Compound  Space group  Functional  V/N [Å³ per atom]
Pr3MgN  Pm-3m  ML-r²SCAN+rVV10  26.6
InFeSb2  P-4m2  ML-r²SCAN+rVV10  27.4